# A fitted model's guesses for known or invented materials

ML-DFT-HSE06 gives the C$_{O}$ defect in Y$_{6}$TeO$_{12}$ (space group R$\bar{3}$) (remark: further charges may be stable) a charge-state transition level (+/0) referenced to the VBM of 3.12 eV. ML-DFT-HSE06 gives the Se$_{In}$ defect in KInSe$_{2}$ (space group Pna2$_{1}$) (remark: further charges may be stable) a charge-state transition level (+/0) referenced to the VBM of 0.92 eV. ML-DFT-HSE06 predicts that the Al$_{Se}$ defect in Ag$_{2}$CdGeTeSe$_{3}$ (space group Cm) (remark: further charges may be stable) has a charge-state transition level (+/0) referenced to the VBM of 0.45 eV. ML-DFT-HSE06 predicts that Y on Sr's site in SrMg3SiN4 (space group I41/a) (remark: further charges may be stable) has a charge-state transition level (+/0) referenced to the VBM of 3.42 eV. ML-r2SCAN+rVV10 with HSE06 band edges predicts that the F$_{Se}$ defect in Sr$_{2}$InAlSe$_{5}$ (space group Cmc2$_{1}$) (remark: further charges may be stable) has a charge-state transition level (+/0) referenced to the VBM of 2.11 eV. ML-r2SCAN+rVV10 with HSE06 band edges gives the Ti$_{S}$ defect in As$_{2}$S$_{3}$ (space group P3$_{1}$) (remark: further charges may be stable) a charge-state transition level (+/0) referenced to the VBM of 1.15 eV. ML-DFT-HSE06 predicts that the N$_{O}$ defect in Lu$_{3}$Ga$_{5}$O$_{12}$ garnet (remark: further charges may be stable) has a charge-state transition level (+/0) referenced to the VBM of 1.83 eV. ML-DD-RSH-CAM predicts that Mn on Ca's site in Ca5MnO6 (space group C2/m) (remark: further charges may be stable) has a charge-state transition level (+/0) referenced to the VBM of 2.40 eV. ML-DD-RSH-CAM predicts that the V$_{S}$ defect in BeS (space group F$\bar{4}$3m) (remark: further charges may be stable) has a charge-state transition level (+/0) referenced to the VBM of 2.86 eV. ML-DD-RSH-CAM predicts that the H$_{i}$ defect in ordered Ga$_{0.875}$Al$_{0.125}$As (space group F$\bar{4}$3m) (remark: further charges may be stable) has a charge-state transition level (+/0) referenced to the VBM of 0.92 eV. ML-DFT-HSE06 gives the Ra$_{i}$ defect in RaAg$_{2}$O$_{2}$ (space group I4$_{1}$/amd) (remark: further charges may be stable) a charge-state transition level (+/0) referenced to the VBM of 2.73 eV. ML-DFT-HSE06 gives the V$_{Pt}$ defect in Pt$_{2}$TiS$_{6}$ (space group C2/m) (remark: further charges may be stable) a charge-state transition level (+/0) referenced to the VBM of 0.54 eV. ML-r2SCAN with HSE06 band edges predicts that O on N's site in AsON (space group C2/m) (remark: further charges may be stable) has a charge-state transition level (+/0) referenced to the VBM of 1.51 eV. ML-DFT-HSE06 predicts that the S$_{As}$ defect in CsAsSe$_{2}$ (space group Pbca) (remark: further charges may be stable) has a charge-state transition level (+/0) referenced to the VBM of 0.59 eV. ML-DD-RSH-CAM gives Ba on La's site in La4Al3Bi9O24 (space group Pm) (remark: further charges may be stable) a charge-state transition level (+/0) referenced to the VBM of 0.43 eV. ML-PBE0 gives the Fe$_{Mg}$ defect in rock salt MgO (remark: further charges may be stable) a charge-state transition level (+/0) referenced to the VBM of 3.64 eV. ML-DFT-HSE06 predicts that the Mg$_{Cu}$ defect in Cu$_{2}$CdGeTe$_{2}$Se$_{2}$ (space group Fmm2) (remark: further charges may be stable) has a charge-state transition level (+/0) referenced to the VBM of 0.61 eV. ML-r2SCAN with HSE06 band edges predicts that the V$_{As}$ defect in CaSiAsP (space group Cc) (remark: further charges may be stable) has a charge-state transition level (+/0) referenced to the VBM of 0.82 eV. ML-DD-RSH-CAM predicts that the Sb$_{Si}$ defect in CdSiAs$_{2}$ (space group I$\bar{4}$2d) (remark: further charges may be stable) has a charge-state transition level (+/0) referenced to the VBM of 1.34 eV. ML-DD-RSH-CAM predicts that the H$_{i}$ defect in Ca$_{3}$Zn$_{2}$O$_{5}$ (space group P2$_{1}$/m) (remark: further charges may be stable) has a charge-state transition level (+/0) referenced to the VBM of 4.66 eV. ML-r2SCAN with HSE06 band edges predicts that the Al$_{i}$ defect in α-Ca$_{3}$Al$_{2}$N$_{4}$ (remark: further charges may be stable) has a charge-state transition level (+/0) referenced to the VBM of 3.27 eV. ML-DFT-HSE06 gives the F$_{O}$ defect in MgGeO$_{3}$ (space group C2/c) (remark: further charges may be stable) a charge-state transition level (+/0) referenced to the VBM of 3.85 eV. ML-DFT-HSE06 gives F on S's site in Na3BS3 (space group Pnma) (remark: further charges may be stable) a charge-state transition level (+/0) referenced to the VBM of 2.71 eV. ML-DFT-HSE06 gives the Zr$_{Ca}$ defect in Ca$_{3}$Ti$_{2}$O$_{7}$ (space group I4/mmm) (remark: further charges may be stable) a charge-state transition level (+/0) referenced to the VBM of 3.66 eV.